The room-temperature ML-estimated hardness of CrNbB₄ comes to 39.8 GPa.